Calculated results with some random noise added

rutile GeO2, substitutional N on the O sublattice by approximate HSE06 (remark: the host may rearrange around N_O(+4)) → distance of the +4/0 level below the conduction band 3.65 eV
monoclinic ZrO2, Cl_O-V_O pair by approximate HSE06 → transition level below conduction band (+3/+2) 1.48 eV
hexagonal La2O3 [P-3m1], N on the O sublattice adjacent to Hf at a site normally held by La by approximate HSE06 (remark: a level of Hf_La–N_O(-1) may be missing) → transition level below conduction band (0/-1) 0.19 eV